% Mn3P2 (C2/c, monoclinic): ML-estimated room-temperature resistivity = 1200 μΩ cm
% BV2 (Pmn2_1, orthorhombic): ML-estimated room-temperature resistivity = 23 μΩ cm
% DyMg2Sn: ML-estimated room-temperature resistivity = 20 μΩ cm